Estimated by a model fitted to DFT

## InGaAs2(112) (P-4m2) [zincblende (110)]/AlAs(110) (F-43m) stack
ML-r2SCAN+rVV10 results
work of separation: 1.73 J/m²

## Ti3Ge(110) (I-4)/Nb5Se4(110) (I4/m) stack
ML-r2SCAN+rVV10 results
work of separation: 1.98 J/m²

## PbBrF(001) (P4/nmm)/Te(10-10) (P3_121) stack
ML-r2SCAN+rVV10 results
work of separation: 0.2 J/m²

## P63/mmc AuSn(10-10) on I4/mmm ZrH2(101)
ML-r2SCAN+rVV10 results
work of separation: 1.46 J/m²

## Zr3O(10-11) (R-3c)/MoC(10-10) (P-6m2) stack
ML-r2SCAN+rVV10 results
work of separation: 4.46 J/m²

## P-4m2 HgCdTe2(112) [zincblende (110)] on I4/mmm Ca4As2O(001)
ML-r2SCAN+rVV10 results
work of separation: 0.46 J/m²

## HfO2(100) (Pca2_1)/Ca2Ge(001) (Pnma) stack
ML-r2SCAN+rVV10 results
work of separation: 1.28 J/m²

## AlO2H(100) (Pnma)/TaBO4(110) (I4_1/amd) stack
ML-r2SCAN+rVV10 results
work of separation: 1.04 J/m²

## Pm-3n Nb3Te(110) on Cmcm BaPd(010)
ML-r2SCAN+rVV10 results
work of separation: 1.87 J/m²

## W(110) (Im-3m)/SnSe(010) (Cmcm) stack
ML-r2SCAN+rVV10 results
remark: this method failed a lab check: work of separation
work of separation: 1.88 J/m²

## Al(001) deposited on MoB2(10−14)
ML-r2SCAN+rVV10 results
remark: this method has passed no lab check, and failed one on pairs that react
work of separation: 2.86 J/m²

## RuAl(110) deposited on KCl(110)
ML-r2SCAN+rVV10 results
remark: this method failed a lab check: a work of adhesion's change between two substrates
work of separation: 0.48 J/m²